Compound  Space group  System  Functional  Remark  Result
Al2InGaRh4  Fm-3m  -  ML-r2SCAN  -  average sound speed v_avg 3.29 km/s
Ca6Fe2As  Pnnm  -  ML-r2SCAN  -  minimum plasma frequency 0.98 eV
orthorhombic Mg5 Zn6  Cmmm, no. 65  -  ML-r2SCAN  -  ε_1 at 633 nm -22.5
tetragonal Al2 Cu1 Ta1  P4/mmm, no. 123  -  ML-revTPSS  -  magnetic moment per atom 0.000 μ_B/atom
hexagonal As5 Co1 Nb1 Ni3  P-62m, no. 189  -  ML-r2SCAN  -  highest spin moment in any atom-centred sphere 0.47 μB
monoclinic Cu1 Np1 Te4 Tl1  P21/m, no. 11  -  ML-r²SCAN+rVV10  -  ρλ product along the best axis 22.0 ×10⁻¹⁶ Ω m²
rhombohedral Co5 Ge2 Ir5  R-3, no. 148  -  ML-r2SCAN  -  imaginary part of the interband dielectric function at 0.75 eV 61
orthorhombic Au2 Bi1 In1  Pmmn, no. 59  -  ML-r²SCAN+rVV10  -  negative of the ratio of the real to the imaginary part of the permittivity at 633 nm 1.03
orthorhombic Fe1 Mo1 S4  Cmm2, no. 35  -  ML-r²SCAN+rVV10  -  predicted band-gap energy (incl. SOC) 0.60 eV
orthorhombic Ni1 Pt1 Zn6  Fmmm, no. 69  -  ML-r2SCAN  -  cohesive energy 2.60 eV/atom
Na4CoIr3S8  R-3m  -  ML-r2SCAN  -  predicted volume deformation potential of the minimum direct band gap -0.72 eV
rhombohedral O3 Sb1 Y1  R3m, no. 160  -  ML-r²SCAN shifted to the HSE06 gap  -  birefringence Δn at long wavelengths 0.037
InGaAs (In content 37.5%)–InAsSb (Sb content 18.75%) heterointerface, strained to Zn0.625Cd0.375Se (001)  -  -  ML-HSE06 with spin–orbit coupling  -  predicted band gap E_g of the first layer 0.72 eV
tetragonal FeSn2(101) deposited on Pt2Se3(100) [Pnma]  -  -  ML-r²SCAN+rVV10  -  work function of the film minus that of the substrate -0.76 eV
tetragonal Ag2 S4 W1  I-42m, no. 121  Co at the Ag position (Co_Ag)  ML-HSE06  further charges may be stable  donor ionization energy (+1/0) 1.66 eV
tetragonal Au8 Rh4 Si2 Ta1  I422, no. 97  -  ML-r2SCAN  -  V/N 15.8 Å³ per atom
MnFe5SnGeRh4  P4/nmm  -  ML-r2SCAN  -  reflectance at a wavelength of 550 nm 55.3 %
monoclinic S4 Sb2 Sr1  P21/c, no. 14  -  ML-r²SCAN with spin–orbit coupling  -  electronic band gap at the r2SCAN+SOC level 1.64 eV
In4Al2S9  Cmc21  S vacancy, in the growth that favours it most  ML-r²SCAN+rVV10 with HSE06 band edges  further charges may be stable  E_f(q = +1, E_F = E_VBM) 0.06 eV
Bi2MgPtO6  P21/c  -  ML-r2SCAN  -  ratio of bulk modulus to shear modulus 1.81
orthorhombic Cl3 Cs1 Tl2  Immm, no. 71  -  ML-HSE06  -  predicted E_g^dir (with SOC) 3.73 eV
warwickite MgScO(BO3)  -  -  ML-r²SCAN shifted to the HSE06 gap  -  long-wavelength refractive index 1.76
orthorhombic Ba3 Pt2 Zn3  Cmcm, no. 63  -  ML-r2SCAN  -  imaginary part of the interband dielectric function at 5 eV 3.76
monoclinic Fe4 Mg1 O12 V2  Cm, no. 8  -  ML-HSE06  -  predicted direct gap E_g^dir 3.32 eV